Estimates, from a fitted model

# ML-estimated Debye temperature [kelvin]; ML-estimated formation enthalpy [eV/atom]; ML-estimated thermal conductivity [W m⁻¹ K⁻¹]
LuBa3CsTe3S2 | 170, -2.0, 0.8
ReGe2 | 420, -0.03, 17
cubic V2Mg1.616Al18.584 (Fd-3m, no. 227) | 460, -0.13, 12
Ba2Mn2CuAs2O2 | 260, -1.5, 2.1
Ru2As | 330, -0.17, 5.9
GdGaAsSe2 | 230, -1.2, 1.4
Ir4In4Sr3 | 210, -0.43, 8
LaInIO | 170, -2.2, 2.4
HfPrTiLaZr | 190, -0.10, 5.9
Nb3Ge7 | 470, -0.36, 15
Co4Y3B4C3 | 540, -0.54, 25
Cu3Cr2Ho3Si3 | 350, -0.52, 3.4
MgMn5.25Rh0.75In6 | 280, -0.13, 11
Ta0.81Co0.97Ni0.03Sb | 320, -0.30, 3.4
Bi2Ti2Na2O | 180, -1.1, 1.5
Cs2Se4Pd3 | 130, -0.78, 1.2